* Sb(0001) in contact with MgCO3(10−14): ML-r2SCAN+rVV10 (remark: this method failed a lab check) work of separation 0.2 J/m²
* In0.1875Ga0.8125As0.8125Sb0.1875/Si0.5Ge0.5 heterojunction, strained to Ge (001): ML-HSE06 + spin-orbit coupling (remark: this method failed a lab check) hole barrier from the first layer into the second 0.1 eV
* amorphous Ga9Ge29Te40S22: ML-hybrid DFT (HSE06) (remark: a learned potential made the glass) predicted gap without tail states 1.5 eV
* BeFeCu4S6 (space group P-3m1), (0001) slab: ML-DFT (r2SCAN) surface energy 0.4 J/m2
* amorphous Co76W14P10: ML-DFT (r2SCAN) (remark: a learned potential made the glass; the modulus is about 15% above a fully relaxed glass's) Young's modulus 176 GPa
* MgMo3S4 (space group P-1), S monovacancy: ML-r2SCAN with HSE06 band edges (remark: further charges may be stable) transition level above valence band (0/-1) 1.4 eV
* BaSbO2Cl (space group Cmcm), C on Sb's site, in the growth that favours it most: ML-r2SCAN with HSE06 band edges (remark: further charges may be stable) formation energy with Fermi level in mid gap 2.8 eV
* Mg3Pt4Au2Ga2Nb (space group I4/mmm), (001) slab: ML-DFT (r2SCAN) adsorption energy of CO by r2SCAN -0.5 eV
* Ca2RhAl7 (space group P4mm): ML-DFT (r2SCAN) energy of formation -0.4 eV/atom
* amorphous 62PbO·38CaO: ML-r2SCAN with HSE06's shift (remark: a learned potential made the glass; this method failed a lab check) predicted Tauc gap 2.6 eV
* Mg2Au2Sn (space group P4/mbm), (210) slab: ML-DFT (r2SCAN) work function 4.1 eV
* CaTiO3 (space group I41/a), Ca vacancy: ML-r2SCAN with HSE06 band edges (remark: further charges may be stable) transition level above valence band (+1/0) 1.2 eV
* KCd6ScS8 (space group Pm): ML-r2SCAN+rVV10 energy of formation -1.0 eV/atom
* Mg(NO3)2·H2O (space group P21/c), (010) surface: ML-DFT (r2SCAN) ionization energy 7.7 eV
* BaScNp3Ru2SnTe (space group P4/nmm): ML-DFT (r2SCAN) energy of formation -0.8 eV/atom
* amorphous Ga19Te30S51: ML-r2SCAN+rVV10 (remark: a learned potential made the glass) density 4.1 g/cm³
* Ca2CuNi2P5 (space group C2/m): ML-DFT (r2SCAN) predicted band gap 0.0 eV
* Si0.6875Ge0.3125/Zn0.75Cd0.25Se on Si0.59Ge0.41(001): ML-HSE06 + spin-orbit coupling (remark: this method failed a lab check) hole barrier from the first layer into the second 0.7 eV
* GaSb/Si0.6875Ge0.3125 on InP(001): ML-HSE06 + spin-orbit coupling (remark: this method failed a lab check) electron barrier from the first layer into the second -0.8 eV
* HfScAl3C4 (space group I422), (100) slab: an ML model of the study of adsorption in HSE06+D4 (starting from r2SCAN's structures) adsorption energy of NH3 by HSE06+D4 -1.5 eV
* LiGa2AsSe2 (space group I-4m2): ML-r2SCAN+rVV10 energy of formation -0.8 eV/atom
* KTaO3/SrSn0.5Ti0.5O3 heterojunction, strained to NdGaO3 (001): an ML model of a dielectric-dependent hybrid + spin-orbit coupling (remark: this method failed a lab check) hole barrier from the first layer into the second 0.1 eV
* Sc2CrInS12 (space group P-3): ML-r2SCAN+rVV10 energy of formation -0.9 eV/atom
* Te2Pt4C (space group P222): ML-r2SCAN+rVV10 energy of formation -0.1 eV/atom